ML-r²SCAN+rVV10 predicts that the (10-10) surface of RbLiZrF6 [P-31c] has a valence band maximum below the vacuum level of 8.83 eV.
ML-r2SCAN predicts that the (001) facet of Sr2Ca3Si2N6 [P-1] has a valence band maximum below the vacuum level of 2.11 eV.
ML-r²SCAN+rVV10 gives the (100) surface of CaCd3Se4 [P-43m] a valence band maximum below the vacuum level of 5.85 eV.
ML-r2SCAN predicts that the (001) surface of BeSiAsP [I212121] has a valence band maximum below the vacuum level of 5.57 eV.
ML-r2SCAN predicts that the (010) facet of SrMgSiO4 [Pnma] has a valence band maximum below the vacuum level of 4.79 eV.
ML-r2SCAN gives the (10-11) surface of KAlO2 [R-3m] a valence band maximum below the vacuum level of 3.12 eV.
ML-r²SCAN+rVV10 predicts that the (0001) facet of NaCaSnSbO6 [R-3] has a valence band maximum below the vacuum level of 5.66 eV.
ML-r2SCAN predicts that the (100) facet of Ga2Se5 [C2/m] has a valence band maximum below the vacuum level of 5.77 eV.
ML-r²SCAN+D4 predicts that the (101) facet of Ca8P5Cl [I-4] has a valence band maximum below the vacuum level of 3.58 eV.
ML-r2SCAN gives the (110) facet of Li4LaF7 [F-43m] a valence band maximum below the vacuum level of 8.29 eV.
ML-r2SCAN predicts that the (210) facet of BaCl2 [P2_13] has a valence band maximum below the vacuum level of 6.80 eV.
ML-r2SCAN predicts that the (100) facet of CsDyGeS4 [P2_12_12_1] (remark: 4f levels left out) has a valence band maximum below the vacuum level of 4.56 eV.
ML-r²SCAN+U+rVV10 gives the (01-1) surface of TiNiO4(OH) [P-1] a valence band maximum below the vacuum level of 6.87 eV.
ML-r²SCAN+rVV10 predicts that the (110) facet of Ba2ThS4 [Pbam] has a valence band maximum below the vacuum level of 3.85 eV.
ML-r²SCAN+U predicts that the (001) facet of Cs7Nb7O12(O2)2 [P-1] has a valence band maximum below the vacuum level of 1.82 eV.
ML-r²SCAN+U gives the (001) surface of Cu5VO6 [C2/m] a valence band maximum below the vacuum level of 5.43 eV.
ML-r2SCAN predicts that the (10-2) surface of Ba2Mg5VNO12 [P21/c] has a valence band maximum below the vacuum level of 4.94 eV.
ML-r2SCAN gives the (10-10) facet of LiSrAsO4 [P31c] a valence band maximum below the vacuum level of 5.78 eV.
ML-r²SCAN+U gives the (11-1) facet of GdWO4 [P2/c] a valence band maximum below the vacuum level of 4.56 eV.
ML-r2SCAN gives the (111) facet of K3NdSb2O6 [P-3] (remark: 4f levels left out) a valence band maximum below the vacuum level of 4.00 eV.
ML-r²SCAN+U gives the (102) surface of Cu(BrO3)2 [P21] a valence band maximum below the vacuum level of 7.60 eV.
ML-r2SCAN predicts that the (102) facet of Mg2BVN4 [I-42m] has a valence band maximum below the vacuum level of 4.51 eV.
ML-r²SCAN+rVV10 predicts that the (001) facet of BNO4 [P2_1] has a valence band maximum below the vacuum level of 8.54 eV.
ML-r2SCAN gives the (110) facet of NiSO4 [Im-3m] a valence band maximum below the vacuum level of 8.03 eV.